Estimated by a model fitted to DFT

surrogate r²SCAN+rVV10 predicts that a film of VB(010) on Co2MnGa(110) has an ideal work of separation of 5 J m-2.
surrogate r²SCAN+rVV10 gives a film of W2C(010) on ThTe(111) an ideal work of separation of 3.7 J m-2.
surrogate r²SCAN+rVV10 gives a film of W5Si3(110) on Cr2AlC(0001) an ideal work of separation of 5.5 J m-2.
surrogate r²SCAN+rVV10 predicts that a film of YNi2(111) on GdNbO4(010) (remark: this method failed a lab check: work of separation) has an ideal work of separation of 1.9 J m-2.
surrogate r²SCAN+rVV10 gives I4/mcm Nb5Si3(110) on P63/mmc Be(0001) an ideal work of separation of 3.4 J m-2.
surrogate r²SCAN+rVV10 predicts that a film of RbGeI3(100) on CaZrO3(010) has an ideal work of separation of 0.7 J m-2.
surrogate r²SCAN+rVV10 predicts that a film of Os(0001) on V2AlC(10-10) has an ideal work of separation of 3 J m-2.
surrogate r²SCAN+rVV10 gives a film of NbRu(110) on Mo5Si3(101) an ideal work of separation of 4.7 J m-2.
surrogate r²SCAN+rVV10 predicts that a film of Ru(10-11) on BaI2(100) (remark: this method failed a lab check: work of separation) has an ideal work of separation of 0.9 J m-2.
surrogate r²SCAN+rVV10 gives Im-3m Cr(110) on I4/mcm Ba3TiS5(001) (remark: this method failed a lab check: work of separation) an ideal work of separation of 1.2 J m-2.
surrogate r²SCAN+rVV10 predicts that a film of InSb(110) on LiZnP(110) has an ideal work of separation of 0.5 J m-2.
surrogate r²SCAN+rVV10 predicts that P63/mmc Tl(10-10) on P21/c MoO2(10-1) has an ideal work of separation of 0.8 J m-2.
surrogate r²SCAN+rVV10 gives Pt(001)/NiSi(210) (remark: this method has passed no lab check, and failed one on pairs that react) an ideal work of separation of 4.2 J m-2.
surrogate r²SCAN+rVV10 gives a film of RuTe2(110) on Sr3BiN(110) an ideal work of separation of 1 J m-2.
surrogate r²SCAN+rVV10 predicts that a film of ScAl3(110) on InGaO3(11-20) (remark: this method failed a lab check: work of separation) has an ideal work of separation of 2.7 J m-2.
surrogate r²SCAN+rVV10 predicts that RuAl(110)/layered boron nitride-type BN(0001) (remark: this method failed its lab check) has an ideal work of separation of 0.7 J m-2.
surrogate r²SCAN+rVV10 predicts that a film of Nb3S4(10-10) on MgSb2O6(001) (remark: this method failed a lab check: work of separation) has an ideal work of separation of 2.2 J m-2.
surrogate r²SCAN+rVV10 predicts that a film of MoSi2(110) on LiGa(111) has an ideal work of separation of 1.8 J m-2.
surrogate r²SCAN+rVV10 gives a film of Nb3Al2C(100) on YSb(100) an ideal work of separation of 2 J m-2.
surrogate r²SCAN+rVV10 gives a film of Ni3C(11-23) on YGa2(11-20) an ideal work of separation of 3.4 J m-2.
surrogate r²SCAN+rVV10 predicts that a film of Fe(100) on Ba3MgNb2O9(0001) (remark: this method failed a lab check: work of separation) has an ideal work of separation of 1 J m-2.
surrogate r²SCAN+rVV10 gives a film of Ru4Si3(001) on K2HgO2(001) (remark: this method failed a lab check: work of separation) an ideal work of separation of 1.4 J m-2.
surrogate r²SCAN+rVV10 predicts that a film of ThIr5(11-21) on La2O2Te(101) (remark: this method failed a lab check: work of separation) has an ideal work of separation of 1.8 J m-2.
surrogate r²SCAN+rVV10 gives a film of Ni3Si(110) on Bi12SiO20(110) (remark: this method failed a lab check: work of separation) an ideal work of separation of 1.9 J m-2.